Calculated results with some random noise added

When a F–Zr defect pair (FO–ZrHf) in monoclinic hafnium oxide (P21/c, monoclinic) is calculated with approximate HSE06, the transition level above valence band (+1/0) is 5.57 eV. When a F–N defect pair (FO–NO) in α-alumina is calculated with approximate HSE06, the transition level above valence band (+2/+1) is 0.95 eV. We ran approximate HSE06 on a vacancy–O defect pair (V_Si–O_i) in 4H-silicon carbide (P63mc, hexagonal) (remark: v_Si–O_i(0) can rearrange into a lower defect; v_Si–O_i can rearrange into a lower defect) and found that its transition level above valence band (+1/0) is 0.28 eV. When Hf on Y's site next to Hf on Y's site in cubic Y2O3 (Ia-3) is calculated with approximate HSE06, the transition level above valence band (+2/+1) is 4.56 eV.